crystal & symmetry & case & theory & remark & result \\
\hline
amorphous Ba42Al30B14Si14 oxynitride with 11% N & - & - & ML-DFT (r2SCAN) & a learned potential made the glass & ε(0) 11 \\
BiTmWO6 & Cm & - & ML-DFT (r2SCAN) & - & m$_{h}$* 1.6 m₀ \\
hafnium zirconium oxide (HfZr$_{2}$O$_{3}$) & P$\bar{3}$1m & - & ML-hybrid DFT (HSE06) & - & estimated band gap 0.0 eV \\
rubidium titanium telluride (Rb$_{2}$TiTe$_{3}$) & Cmcm & - & ML-hybrid DFT (HSE06) & - & estimated band gap 1.0 eV \\
SrSi on BeTe(001) & - & - & ML-DFT (r2SCAN) & - & areal energy density of the interface -0.9 J/m2 \\
nickel (111)–lead fluoride (111) interface & - & - & ML-r2SCAN+rVV10 & this method failed a lab check & interface separation energy 0.8 J/m2 \\
hexagonal samarium (0001)/pyrite-type palladium diarsenide (100) junction & - & - & ML-r2SCAN+rVV10 & this method failed a lab check & work of separation per unit area 3.0 J/m2 \\
Ca6HfS8 & Fm-3m & (111) surface & ML-r2SCAN+rVV10 & - & ionization potential (IP) 4.2 eV \\
Sr3AgSn3 & C2/m & (20-1) surface & ML-DFT-PBEsol & - & surface energy per unit area 0.5 J/m2 \\
amorphous Sr43Sb30B27 oxide & - & - & ML-r2SCAN with HSE06's shift & a learned potential made the glass; this method failed a lab check & estimated Tauc gap 4.1 eV \\
Sc$_{3}$Zn$_{2}$Ga$_{2}$Ge$_{5}$N$_{2}$ & R3m & - & ML-DFT (r2SCAN) & - & formation enthalpy -0.6 eV/atom \\
Y23Ga2Co6Ir20W4 & P-6m2 & (0001) surface & ML-DFT (r2SCAN) & - & surface energy per unit area 1.6 J/m2 \\
glassy Ge$_{23.9}$Y$_{11.8}$Al$_{1.1}$O$_{55.7}$N$_{7.6}$ & - & - & ML-DFT (r2SCAN) & a learned potential made the glass & formation energy per atom -2.4 eV/atom \\
La$_{2}$Se$_{2}$O$_{9}$(12$\bar{2}$) surface & P1 & - & ML-r2SCAN+rVV10 & - & surface energy per unit area 0.6 J/m2 \\
BaHf$_{0.25}$Sn$_{0.75}$O$_{3}$/barium germanate heterojunction on a (001) BaSnO$_{3}$ substrate & - & - & an ML model of a dielectric-dependent hybrid + SOC & this method failed a lab check & E$_{v}$(first layer) - E$_{v}$(second layer) -0.7 eV \\
zirconium disulfide monolayer in contact with arsenic (0001) & - & - & ML-r2SCAN+rVV10 with HSE06 band edges & this method failed a lab check & n-type Schottky barrier height 0.3 eV \\
NbCrMnGaC$_{2}$ & P$\bar{6}$m2 & - & ML-DFT-PBEsol & - & shear modulus G 115 GPa \\
titanium niobium carbide (TiNbC) & I4$_{1}$md & - & ML-DFT (r2SCAN) & - & shear modulus G 87 GPa \\
lithium magnesium palladium antimonide (LiMgPdSb) & F$\bar{4}$3m & - & ML-hybrid DFT (HSE06) & - & estimated band gap 0.0 eV \\
BaRaSiO$_{4}$ & P2$_{1}$/c & - & ML-hybrid DFT (HSE06) & - & estimated band gap 6.0 eV \\
MoSi2-type TaNi$_{2}$ (001)/monoclinic HgCdO$_{2}$ (010) junction & - & - & ML-r2SCAN+rVV10 & this method failed a lab check & work of separation per unit area 3.0 J/m2 \\
intermetallic Ti$_{2}$IrAl(110) surface & Fm$\bar{3}$m & - & ML-RPBE & - & DFT (RPBE) adsorption energy for O* -2.4 eV \\
C$_{20}$H$_{20}$F$_{6}$O$_{4}$PS$_{12}$ & P$\bar{1}$ & - & ML-r2SCAN+rVV10 & - & estimated band gap 0.0 eV \\
IrGe$_{3}$Cr$_{4}$ & Immm & - & ML-DFT (r2SCAN) & - & shear modulus G 71 GPa \\
cubic rhodium silicide (110)/tetragonal calcium peroxide (001) junction & - & - & ML-r2SCAN+rVV10 & this method failed a lab check & work of separation per unit area 3.7 J/m2 \\
glassy Si$_{19.4}$La$_{10.4}$Ta$_{6.1}$O$_{53.2}$N$_{10.9}$ & - & - & ML-hybrid DFT (HSE06) & a learned potential made the glass & estimated band gap including tail states 4.3 eV \\
KH$_{4}$B$_{5}$C$_{2}$O$_{8}$ & Pma2 & - & ML-DFT (r2SCAN) & - & static dielectric constant κ 4.4 \\
Ga$_{2}$SiTe$_{2}$As$_{2}$Se$_{2}$ & P4 & - & ML-r2SCAN+rVV10 & - & r2SCAN-BTE orientationally averaged lattice thermal conductivity at 300 K in the isotopically pure limit 4 W/mK \\
trigonal lanthanum oxysulfide (0001)/monoclinic hafnium triselenide (001) & - & - & ML-r2SCAN+rVV10 with HSE06 band edges & - & E$_{v}$(film) - E$_{v}$(substrate) 0.0 eV \\
stack of two ZnAsS$_{3}$ monolayers & - & - & ML-r2SCAN+rVV10 & this method failed a lab check & separation energy per unit area 0.27 J/m2 \\
copper silver rhodium selenide (Cu$_{16}$Ag$_{7}$Rh$_{8}$Se) & Pm & - & ML-DFT-PBEsol & - & room-temperature resistivity 17 μΩ-cm \\
calcium niobium oxide (Ca$_{2}$Nb$_{2}$O$_{7}$) & Cc & - & ML-r2SCAN, quasi-harmonic to first order & - & r²SCAN orientation-averaged coefficient of linear thermal expansion at 300 K 10 ×10⁻⁶ K⁻¹ \\